# Neural-network predictions for possibly hypothetical materials (not first-principles results)

formula; symmetry; system; functional; remark; result
Ca3Mn2Cu2P4; P-3m1; (0001) surface; ML-r2SCAN; -; specific surface energy 0.93 J m⁻²
rhombohedral SrSb3O6; #148; (0001) surface plane; ML-r2SCAN; -; specific surface energy 0.12 J m⁻²
trigonal La2Pt6Si; #164; -; ML-r2SCAN; -; estimated bandgap energy 0.00 eV
rhombohedral Rb4NaSnWO3F9; #160; T/K = 300; ML-r2SCAN; -; lattice contribution to thermal conductivity in the isotopically pure limit 0.75 W/(m K)
C2/m TaAs2(20-1) on P213 CoSi(100); -; -; ML-r2SCAN+rVV10; this method failed a lab check; separation work 2.31 J m⁻²
Mg5Ga2 contact to diamond(100); -; -; ML-r2SCAN; -; interfacial energy 3.87 J m⁻²
monoclinic Ga7As3O18; #10; -; ML-r2SCAN; -; electron effective mass 0.29 mₑ
tetragonal Ba6In2O9; #87; Ba_In–In_Ba double antisite, charge: 0; ML-r2SCAN; -; formation energy of a close antisite pair 2.08 eV